Estimates, from a fitted model

For each compound: ML-estimated bandgap [eV]; ML-estimated volume per atom [Å³]
As$_{2}$Au$_{0.3}$Pd$_{2.7}$O$_{8}$, 2.11 14.03
Rh$_{1.92}$Bi$_{0.08}$F$_{6}$, 2.29 11.91
Ba$_{1.98}$Sr$_{0.02}$GdInSe$_{5}$, 2.24 29.6
Bi$_{2}$Te$_{2.9}$Se$_{0.1}$, 0.19 33.6
Fe2Se3S9, 1.50 22.7
Tb(GaS$_{2}$)$_{3}$, 2.73 21.4
Cs$_{3}$InN$_{2}$, 1.27 29.8
Y2PNiO6, 3.81 11.28
K6Tb2Zn6N3Cl15, 4.30 24.8
Ca$_{0.99}$Zn$_{0.01}$CuSeF, 2.92 16.75
Ga$_{2}$SnGeS$_{5.3}$Se$_{0.7}$ [Fdd2, No. 43], 2.11 24.3
RbSc(WO$_{3}$)$_{2}$, 1.07 12.76
CsY$_{2}$CuO$_{3.4}$Se$_{0.6}$, 2.51 17.39
CsO$_{2}$Tm, 4.82 18.00
Cd$_{0.6}$Ca$_{0.4}$O [Fm$\bar{3}$m, No. 225], 3.14 13.41
MnMgTe$_{2}$, 2.35 31.4
Ce$_{0.8}$La$_{0.2}$O$_{2}$N$_{0.0042}$, 3.17 13.68
Ga$_{0.57}$In$_{1.43}$Se$_{3}$, 2.01 27.2
Sb$_{0.84}$Ir$_{0.9}$Se$_{0.5}$O$_{0.5}$, 1.08 17.48
GdH4SbO6, 4.53 10.04
InN$_{3}$O$_{9}$, 4.31 14.77
CdS$_{0.13}$Se$_{0.87}$, 1.74 27.5
BeAl$_{2}$Te$_{4}$, 2.47 28.6
Rb$_{0.5}$K$_{0.5}$Er$_{2}$AsS$_{7}$, 2.42 24.4